Machine-learning estimates, not calculations

{"formula": "α-quartz SiO2", "case": "Cr atom at an interstitial site next to interstitial Fe", "xc": "surrogate HSE06", "binding energy (positive if they attract) (Cr_i(-1) + Fe_i(0) → Cr_i–Fe_i(-1)) [eV]": 0.82}
{"formula": "zinc-blende InP", "case": "sulfur replacing a phosphorus atom paired with a tungsten atom occupying an indium site", "xc": "estimated HSE06", "equilibrium binding energy at the conduction band's bottom [eV]": 0.5}
{"formula": "4H-SiC", "sg": "P63mc", "case": "F on C's site next to In on Si's site", "xc": "estimated HSE06", "energy released by the reaction F_C(+3) + In_Si(-1) → F_C–In_Si(+2) [eV]": 2.62}
{"formula": "MgO", "sg": "Fm-3m", "case": "extra, interstitial Co atom beside In on the Mg site", "xc": "ML-predicted HSE06", "binding energy (attraction positive) for In_Mg(+1) + Co_i(0) → In_Mg–Co_i(+1) [eV]": 0.17}
{"formula": "alpha-Al2O3", "sg": "R-3c", "case": "C on Al's site next to interstitial Na", "xc": "estimated HSE06", "fixed-charge binding energy for C_Al(-1) + Na_i(+1) → C_Al–Na_i(0) [eV]": 1.54}
{"formula": "HfSiO4", "sg": "I41/amd", "case": "single Al atom replacing Si directly beside the Re-on-Hf substitution", "xc": "ML-estimated HSE06", "binding energy at E_F = mid-gap [eV]": 0.5}
{"formula": "Si-I", "case": "extra, interstitial Ni atom beside O substituting for Si", "xc": "surrogate HSE06", "energy lowering upon pairing, O_Si(-1) + Ni_i(0) → O_Si–Ni_i(-1) [eV]": 0.99}
{"formula": "zinc-blende SiGe", "sg": "F-43m", "case": "nearest-neighbor pair of N at a Ge site and substitutional Be on the Ge sublattice, an ordered alloy", "xc": "ML-estimated HSE06", "complex binding energy for total charge -1 [eV]": 0.73}
{"formula": "m-HfO2", "case": "In_Hf-La_Hf pair", "xc": "surrogate HSE06", "binding energy, neutral complex from neutral partners [eV]": 1.25}
{"formula": "β-Ga2O3", "case": "C_O-Sc_Ga complex", "xc": "ML-predicted HSE06", "binding energy for E_F pinned at the host's own trapped hole's level [eV]": -0.79}
{"formula": "zinc-blende GaP", "case": "C on the Ga sublattice adjacent to one Se atom in place of a host P atom", "xc": "estimated HSE06", "binding energy (positive if they attract) (C_Ga(-1) + Se_P(+1) → C_Ga–Se_P(0)) [eV]": 1.31}
{"formula": "monoclinic ZrO2", "case": "Ga occupying one Zr site adjacent to the S_O substitutional defect", "xc": "estimated HSE06", "fixed-charge binding energy for Ga_Zr(-1) + S_O(+6) → Ga_Zr–S_O(+5) [eV]": 2.98}
{"formula": "hexagonal La2O3", "case": "first-neighbour pair formed by the Ca_La substitutional defect and the S_O substitutional defect", "xc": "ML-estimated HSE06", "binding energy (positive if they attract) (between neutral defects) [eV]": 1.48}
{"formula": "beta-Si3N4", "case": "Ga on Si's site next to Sc on Si's site", "xc": "ML-estimated HSE06", "binding energy (positive if they attract) (Ga_Si(0) + Sc_Si(0) → Ga_Si–Sc_Si(0)) [eV]": 0.37}
{"formula": "Hf0.5Zr0.5O2 in hafnia's polar orthorhombic form, with Hf and Zr in alternate (001) planes", "case": "In at a Zr site next to Si replacing a Hf atom", "xc": "ML-estimated HSE06", "complex binding energy for total charge +1 [eV]": 0.46}
{"formula": "2H-MoS2", "sg": "P63/mmc", "case": "P at a site normally held by S as a nearest neighbour of a single Sr atom replacing Mo", "xc": "surrogate HSE06", "association energy for P_S(-1) + Sr_Mo(0) + 2 h⁺ → P_S–Sr_Mo(+1) [eV]": 1.24}
{"formula": "BN", "sg": "F-43m", "case": "nearest-neighbor pair of copper at a boron site and silver substituting for boron", "xc": "ML-predicted HSE06", "reaction energy gain for Ag_B(-2) + Cu_B(-2) → Ag_B–Cu_B(-4) [eV]": -1.82}
{"formula": "fluorite CaF2", "case": "complex of the P-on-Ca substitution and one C atom in an interstitial position at nearest-neighbour separation", "xc": "surrogate HSE06", "binding energy in the neutral charge state [eV]": 3.84}
{"formula": "bulk 2H-WS2", "case": "B on W's site next to interstitial Fe", "xc": "surrogate HSE06", "pair binding energy at total charge -1 [eV]": 2.61}
{"formula": "C", "sg": "Fd-3m", "case": "nearest-neighbour pair of N at an interstitial site and Si at a site normally held by C", "xc": "estimated HSE06", "binding energy of the pair in charge state +1 [eV]": 0.74}
{"formula": "bixbyite In2O3", "sg": "Ia-3", "case": "tin substituting for indium beside silicon at an oxygen site", "xc": "ML-estimated HSE06", "binding energy of the 0 complex [eV]": 0.85}
{"formula": "rhombohedral LaAlO3", "case": "C on the O sublattice directly beside the Y-on-Al substitution", "xc": "ML-predicted HSE06", "binding energy of the complex formed via C_O(0) + Y_Al(0) → C_O–Y_Al(0) [eV]": 0.37}
{"formula": "diamond-cubic Ge", "sg": "Fd-3m", "case": "nearest-neighbor pair of an extra, interstitial Fe atom and a F atom at an interstitial site", "xc": "ML-HSE06", "equilibrium binding energy at the valence band's top [eV]": 0.35}
{"formula": "wurtzite AlN", "case": "substitutional manganese on the aluminum sublattice paired with a V_Al vacancy", "xc": "ML-HSE06", "binding energy (positive if they attract) (Mn_Al(0) + v_Al(-1) → Mn_Al–v_Al(-1)) [eV]": 0.83}
{"formula": "wurtzite GaN", "case": "single Ta atom replacing Ga immediately neighbouring substitutional C on the N site", "xc": "surrogate HSE06", "binding energy evaluated at the conduction band's bottom [eV]": 0.57}
{"formula": "rutile SnO2", "sg": "P42/mnm", "case": "Hf on Sn's site next to a vacancy of O", "xc": "ML-HSE06", "binding energy (attraction positive) for Hf_Sn(0) + v_O(+2) → Hf_Sn–v_O(+2) [eV]": 0.1}
{"formula": "zinc-blende BAs", "case": "nearest-neighbor pair of a B vacancy and F on the As site", "xc": "surrogate HSE06", "binding energy with pair and constituents neutral [eV]": 3.31}
{"formula": "CuAu-type InGaAs2", "case": "Ta_Ga-H_i complex, an ordered alloy", "xc": "surrogate HSE06", "binding energy in the neutral charge state [eV]": 0.37}
{"formula": "cubic CdTe", "case": "1NN complex of one B atom in place of a host Cd atom with an interstitial C atom", "xc": "ML-estimated HSE06", "stabilization energy of the pair in B_Cd(+1) + C_i(+2) → B_Cd–C_i(+3) [eV]": -0.04}
{"formula": "wurtzite ZnO", "case": "nearest-neighbour pair of La substituting for Zn and substitutional N on the O site", "xc": "ML-predicted HSE06", "binding energy (positive if they attract) (between neutral defects) [eV]": 1.78}
{"formula": "crystalline InGaZnO4, with Ga and Zn ordered in rows", "case": "single Cr interstitial and substitutional Al on the Zn site side by side", "xc": "surrogate HSE06", "energy released by the reaction Al_Zn(+1) + Cr_i(0) → Al_Zn–Cr_i(+1) [eV]": 0.12}
{"formula": "rutile GeO2", "sg": "P42/mnm", "case": "nearest-neighbor pair of titanium replacing a germanium atom and silicon on the oxygen site", "xc": "estimated HSE06", "binding energy for all-neutral constituents [eV]": -0.04}